Estimates, from a fitted model

ML-estimated longitudinal sound velocity [m/s]:
Fe0.89Ni0.11 | 5594
NaCeGa4Te8 | 2827
Ca2GaSnAs | 4298
PbS0.96Hf0.04 | 3505
Cu0.54Ag0.46InTe2 | 3377
InGeSe3 | 3138
hexagonal Sc2AlC [P6_3/mmc, hexagonal] | 7664
Ca0.61Sr0.39Co1.92As2 | 4551
BiPdF7 | 3271
Mg1.94Zn0.06Si0.49Sn0.5Bi0.01 | 5801
RbBe2Br5 | 2518
TiZnP2Rh2 | 5954
Fe2OsH6 | 5456
LiPtS2 | 3866
monoclinic CaH4SeO6 [C2/c, monoclinic] | 4777
VAl2Se4 | 4019